Estimates, from a fitted model

# ML-estimated fundamental gap [eV]; ML-estimated melting temperature [kelvins]; ML-estimated heat of formation [eV/atom]; ML-estimated room-temperature thermal conductivity [W m⁻¹ K⁻¹]; ML-estimated Young modulus [GPa]
K2Zn0.97Cd0.03Te2: 2.93, 1003, -1.0, 1.0, 22.5
MgSiAg2Te4: 1.77, 996, -0.35, 0.59, 38.6
Be2Si0.25Ge0.75O4: 6.78, 1889, -2.8, 11, 234
GaSbTe0.06: 0.71, 942, -0.22, 15, 77
Rb4SnP4Se12: 1.98, 798, -0.66, 0.59, 19.8
Ba2V2CuO8: 2.12, 1574, -2.6, 2.1, 76
Gd4B6Ru4Se3O29: 2.49, 1362, -2.3, 2.9, 109
BTiAgO4: 2.76, 1256, -2.4, 1.6, 91
Rb2GePbBr6: 2.06, 696, -1.3, 0.37, 17.4
Ca2ZnGe2Se7: 2.25, 1095, -1.0, 0.8, 48.5
In0.85Ag0.15S: 1.46, 1095, -0.61, 1.0, 49.0
Ca0.9Ba0.1HOF (#62): 7.28, 1114, -2.9, 3.1, 64
ErLi2Rb5F10: 9.59, 993, -3.3, 0.8, 39.5
BaSr2Mg4Cu2Sb6: 0.70, 1302, -0.74, 1.6, 70
Ba2ScVO6: 2.54, 2189, -3.3, 3.8, 216
Sr3Pr6Ge4Sb4Te22: 0.55, 1201, -1.0, 0.45, 48.9